A fitted model's guesses (not calculations).

formula, space group, functional, constant-volume specific heat capacity at 298 K [J/(g K)]
tetragonal BaSiAs₂, I4̄2d, ML-DFT-r2SCAN, 0.29